# Approximate values from a learned model (not calculations)

ML-r²SCAN with HSE06 band edges predicts that interstitial O in Zn4O(AsO4)2 in P21/c (in the growth that favours it most) (remark: further charges may be stable) has a formation energy with Fermi level at valence band top (charge -1) of 5.3 eV.

ML-r²SCAN+rVV10 with HSE06 band edges predicts that N incorporated on the Te sublattice in InGeTe in R-3m (in the growth limit that most favours this defect) (remark: further charges may be stable) has a formation energy with Fermi level at valence band top (charge -1) of 2.5 eV.

ML-r²SCAN with HSE06 band edges predicts that F incorporated on the Se sublattice in RuPSe in P21/c (in the growth limit that most favours this defect) (remark: further charges may be stable) has a formation energy with Fermi level at valence band top (charge -1) of 2.7 eV.

ML-r²SCAN+rVV10 with HSE06 band edges gives Cr incorporated on the Ti sublattice in TiBa3S5 in I4/mcm (in the growth limit that most favours this defect) (remark: further charges may be stable) a formation energy with Fermi level at valence band top (charge -1) of 1.5 eV.

ML-r²SCAN with HSE06 band edges gives Cl incorporated on the O sublattice in HoAsO4 in I41/amd (in the growth limit that most favours this defect) (remark: further charges may be stable) a formation energy with Fermi level at valence band top (charge -1) of 6.5 eV.

ML-r²SCAN+rVV10 with HSE06 band edges predicts that Ho incorporated on the Hg sublattice in Cd2HgSeS2 in Cmc21 (in the growth limit that most favours this defect) (remark: further charges may be stable) has a formation energy with Fermi level at valence band top (charge -1) of 3.5 eV.

ML-r²SCAN+rVV10 with HSE06 band edges gives Sr incorporated on the Ag sublattice in Al2Ag2Te3S in C2 (in the growth limit that most favours this defect) (remark: further charges may be stable) a formation energy with Fermi level at valence band top (charge -1) of 4.8 eV.

ML-r²SCAN+rVV10 with HSE06 band edges gives an Al-site vacancy in Al6Fe4MnCd4S20 in I-42m (in the growth limit that most favours this defect) (remark: further charges may be stable) a formation energy with Fermi level at valence band top (charge -1) of 3.2 eV.

ML-r²SCAN with HSE06 band edges gives Sb incorporated on the Si sublattice in CdCu2SiSeS3 in Cm (in the growth limit that most favours this defect) (remark: further charges may be stable) a formation energy with Fermi level at valence band top (charge -1) of 3.1 eV.

ML-r²SCAN+rVV10 with HSE06 band edges gives Pd incorporated on the Te sublattice in Al2SiTe in I-42d (in the growth limit that most favours this defect) (remark: further charges may be stable) a formation energy with Fermi level at valence band top (charge -1) of 3.3 eV.

ML-r²SCAN+rVV10 with HSE06 band edges gives C incorporated on the O sublattice in Ba2OTe in P4/nmm (in the growth limit that most favours this defect) (remark: further charges may be stable) a formation energy with Fermi level at valence band top (charge -1) of 5.5 eV.

ML-r²SCAN with HSE06 band edges gives a Ga-site vacancy in GaKGeS4 in P21 (in the growth limit that most favours this defect) (remark: further charges may be stable) a formation energy with Fermi level at valence band top (charge -1) of 3.6 eV.